Machine-learning estimates, not calculations

Within surrogate r2SCAN, the Mo_Zr–V_Zr complex carrying total charge -2 in ZrO2 (tetragonal) is found to have a diffusion barrier of 3.44 eV. Within ML-predicted r2SCAN, Cl_Co + V_Co complex in CoSi2 (space group Fm-3m) (fluorite-type) is found to have a migration enthalpy of 2.7 eV. Within ML-estimated r2SCAN, Sn hopping via vacancies in NiSi2 (space group Fm-3m) (fluorite-type, on Si's site, paired with a vacancy of Si) is found to have an energy barrier for diffusion (excluding formation) of 1.88 eV. S atom at an interstitial site with charge 0 in BeO (space group P63mc) (wurtzite) was studied in ML-estimated r2SCAN, where its hopping barrier for long-range diffusion equals 1.51 eV. Interstitial Nb in charge state +2 in wurtzite GaN was studied in ML-r2SCAN, where its migration barrier equals 1.51 eV. Ga_C with a neighbouring V_C in TiC (space group Fm-3m) (rock-salt) was studied in ML-predicted r2SCAN, where its migration enthalpy equals 4.74 eV. B_int, q = -1 in HfO2 (monoclinic) was studied in surrogate r2SCAN, where its migration barrier equals 1.75 eV. Within ML-estimated r2SCAN, the +2 state of Ge interstitial in BN (zinc-blende) is found to have a migration enthalpy of 2.77 eV. Within ML-estimated HSE06, Ba atom at an interstitial site [+2] in LiTaO3 (space group R3c) (rhombohedral) is found to have a migration barrier of 1.91 eV. Vacancy-mediated Pt diffusion in NiSi (space group Pnma) (orthorhombic, on Si's site, paired with a vacancy of Si) was studied in ML-estimated r2SCAN, where its energy barrier for diffusion (excluding formation) equals 1.92 eV. Substitutional La on the Si sublattice diffusing with a Si vacancy in the +3 charge state in SiC (3C) was studied in ML-HSE06, where its migration enthalpy equals 6.31 eV. Within ML-estimated r2SCAN, Ru in interstitial configuration, q = +2 in bulk 2H-WSe2 is found to have a kinetic barrier to long-range diffusion of 1.39 eV. Mo(i) in charge state 0 in BAs (space group F-43m) (zinc-blende) was studied in ML-predicted r2SCAN, where its energy barrier for diffusion (excluding formation) equals 1.85 eV. Within ML-r2SCAN, W interstitial [+3] in LaAlO3 (space group R-3c) (rhombohedral) is found to have an energy barrier for diffusion (excluding formation) of 2.13 eV. Within ML-predicted r2SCAN, diffusing Br interstitials carrying total charge -1 in ZnTe (space group F-43m) (zinc-blende) is found to have a migration barrier of 0.94 eV. Co_i(0) in Y2O3 (bixbyite) was studied in ML-HSE06, where its energy barrier for diffusion (excluding formation) equals 0.81 eV. Sb migration by the interstitial mechanism in SnO2 (space group P42/mnm) (rutile, charge -1) was studied in ML-predicted r2SCAN, where its long-range migration barrier equals 0.78 eV. Diffusing Y interstitials, q = +3 in C (space group Fd-3m) (diamond-cubic) was studied in estimated r2SCAN, where its migration barrier equals 2.78 eV. K_Ga–V_Ga pair [-5] in GaP (space group F-43m) (zinc-blende) was studied in ML-r2SCAN, where its diffusion barrier equals 2.35 eV. W in interstitial configuration in the +1 charge state in Si2N2O (space group Cmc21) (orthorhombic) was studied in ML-r2SCAN, where its rate-limiting migration barrier equals 0.84 eV. Within ML-predicted r2SCAN, migration of interstitial Co in InGaAs2 (space group P-4m2) (ordered zinc-blende, charge +2) is found to have a rate-limiting migration barrier of 0.43 eV. Within surrogate r2SCAN, diffusing Br interstitials in the +3 charge state in garnet Y3Al5O12 is found to have a migration barrier of 1.45 eV. Diffusing Si interstitials, q = 0 in zinc-blende GaSb was studied in ML-HSE06, where its kinetic barrier to long-range diffusion equals 0.6 eV. Within ML-HSE06, N migration by the vacancy mechanism in AlAs (space group F-43m) (zinc-blende, on As's site, paired with a vacancy of As, charge -3) is found to have a rate-limiting migration barrier of 2.97 eV.